# ML estimates for materials that may not exist (not calculations)

ML-hybrid DFT (HSE06) run on CsInP₂SeS₆ in C2 finished: predicted E_gap with SO coupling = 3.06 eV
ML-DFT (r2SCAN) run on Sr₃CrTi₂O₉ in C2/m finished: predicted E_gap with SO coupling = 0.24 eV
ML-DFT (r2SCAN) run on Hf₄RhZn₃ in P4/mmm finished: predicted E_gap with SO coupling = 0.00 eV
ML-r²SCAN+rVV10 run on SrAsPb₂I₇ in R3̄m finished: predicted E_gap with SO coupling = 1.60 eV